ML estimates for real and hypothetical materials (not first-principles results)

Within ML-HSE06 + spin-orbit coupling, the interface of Ga<sub>0.4375</sub>In<sub>0.5625</sub>As with In<sub>0.5</sub>Al<sub>0.0625</sub>Ga<sub>0.4375</sub>As<sub>0.1875</sub>P<sub>0.8125</sub> grown on InP(001) (remark: this method failed a lab check) is found to have an electron barrier from the first layer into the second of 0.49 eV.
An antimony-site vacancy (V<sub>Sb</sub>) in tetragonal Ga<sub>4</sub>GeSb<sub>2</sub>Te (I-42m) (in the growth that favours it most) was studied in ML-r2SCAN+rVV10 with HSE06 band edges (remark: further charges may be stable), where its formation energy with Fermi level in mid gap equals 2.40 eV.
Within ML-DFT-r2SCAN, orthorhombic C<sub>3</sub>Sc<sub>2</sub>Th (Immm) is found to have a resistivity at 300 K of 43.6 μΩ cm.
Yttrium vacancy diffusion in cubic yttrium(III) nitride (Fm-3m) (ion charge: 3, path: the easiest) was studied in ML-r2SCAN on a learned potential's paths, where its migration barrier equals 3.08 eV.
Si7MoIr7Pd (P2221) was studied in ML-PBEsol + spin-orbit coupling, where its resistivity at 300 K equals 55 μΩ cm.
amorphous P5Nb95 was studied in ML-r2SCAN+rVV10 (remark: a learned potential made the glass), where its formation energy equals 0.04 eV/atom.
Within ML-r2SCAN+rVV10, Si–B–N–H glass (8 at.% Si, 61 at.% B, 19 at.% N and 12 at.% H, 1.953 g/cm3) (remark: a learned potential made the glass) is found to have a Young's modulus of 155 GPa.
rhombohedral sulfur(VI) oxide (R-3m) was studied in ML-DFT-HSE06, where its predicted band gap equals 6.55 eV.